Task: estimate the ML-r2SCAN+rVV10 with HSE06 band edges result for cubic HfMo2(111) on cubic La2O3(110) (remark: this method failed a lab check).
Answer: n-type SBH 1.02 eV

Q: What does ML-r2SCAN with hybrid band edges give for a-Zr0.7Hf0.3O1.22N0.52/GaN (remark: a learned potential made the glass; this method failed a lab check)?
A: The conduction band offset (Zr0.7Hf0.3O1.22N0.52 relative to GaN) is 0.71 eV.

Task: estimate the ML-r2SCAN meta-GGA result for amorphous 56Al2O3-44Ga2O3 (mol%) (remark: a learned potential made the glass).
Answer: predicted E_g including tail states 3.57 eV

Task: estimate the ML-r2SCAN+rVV10 result for the (112) surface of AcMg2CrNi5Ir2 [P-4m2].
Answer: surface energy γ 1.91 J m⁻²